Predictions of a model fitted to DFT for possibly hypothetical materials (not simulated directly)

According to ML-r2SCAN, CuSc2As (Amm2, No. 38) has a r.m.s. Fermi speed of 3.50 ×10⁵ m/s.

At the ML-r2SCAN level, SnSr4In (C2/m, No. 12) shows a r.m.s. Fermi speed of 4.32 ×10⁵ m/s.

At the ML-r2SCAN level, Ga2PdMg (Cmmm, No. 65) shows a r.m.s. Fermi speed of 9.7 ×10⁵ m/s.

At the ML-r2SCAN level, CuRh2La3 (P-3m1, No. 164) shows a r.m.s. Fermi speed of 4.63 ×10⁵ m/s.